Estimates from a network trained on simulations for real and hypothetical materials (not first-principles results):

At the ML-r2SCAN+rVV10 level, a Pm-3m Ca3SnO (100)/Pnma dicalcium silicide (100) junction (remark: this method failed a lab check) shows a W_sep of 1.52 J m⁻².